crystal	functional	remark	W_sep [J/m2]
KErS₂ (10-11)/ZrSiO₄ (110) stack	ML-r2SCAN+rVV10	this method failed a lab check	0.6
Mo₂C (010)/CaAgP (10-10) stack	ML-r2SCAN+rVV10	this method failed a lab check	2.9
NiSb (10-11)/InSe (0001) [P6₃/mmc] stack	ML-r2SCAN+rVV10	this method failed a lab check	0.7
Mn₂Au (110)/BaZnF₄ (110) stack	ML-r2SCAN+rVV10	this method failed a lab check	0.9